Machine-learning estimates, not calculations

Compound; Symmetry; System; Functional; Remark; Result
quartz (SiO2); P3221; H_i interstitial beside a P_O substitution; ML-predicted HSE06; -; reaction energy gain for P_O(+2) + H_i(+1) → P_O–H_i(+3) -0.81 eV
zinc-blende GaAs; F-43m; substitutional Se on the As sublattice paired with interstitial Li; surrogate HSE06; -; complex binding energy with E_F at mid-gap -0.42 eV
3C-SiC; -; complex of In at a C site and substitutional Pt on the Si sublattice; ML-HSE06; shallow levels aren't counted; +2/+1 ionization level above the VBM 0.16 eV
Al2O3; R-3c; Fe migration by the interstitial mechanism, corundum, charge +4; ML-HSE06; -; activation energy for migration 4.13 eV
bulk 2H-MoS2; -; Hf_Mo substitution paired with oxygen replacing a sulfur atom; ML-predicted HSE06; shallow levels aren't counted; ε(0/-1) above the valence band maximum 0.21 eV
polar orthorhombic HfO2; -; interstitially diffusing Pd in charge state 0; surrogate r2SCAN; -; long-range migration barrier 1.22 eV
wurtzite GaN; -; Sn substituting for Ga paired with an extra, interstitial Be atom; surrogate HSE06; shallow levels aren't counted; +3/+1 ionization level above the VBM 2.64 eV
bulk hexagonal BN; -; Ge_B-In_B pair; ML-estimated HSE06; -; pair binding energy (Ge_B(0) + In_B(0) → Ge_B–In_B(0)) 0.2 eV
zinc-blende InP; -; As_In substitutional defect as a nearest neighbour of one Y atom in place of a host In atom; ML-estimated HSE06; -; complex binding energy for total charge +2 0.11 eV
CaF2; Fm-3m; Ga_Ca-C_i pair; estimated HSE06; shallow levels aren't counted; +2/+1 thermodynamic level (from VBM) 4.01 eV
hexagonal La2O3; -; F-on-O substitution in the first coordination shell of an extra Cl atom between lattice sites; ML-estimated HSE06; -; binding energy when E_F lies at mid-gap 0.55 eV
cuprite Cu2O; -; complex of lanthanum in place of one copper atom and tin replacing a copper atom; ML-estimated HSE06; -; binding energy associated with La_Cu(0) + Sn_Cu(+1) → La_Cu–Sn_Cu(+1) 0.62 eV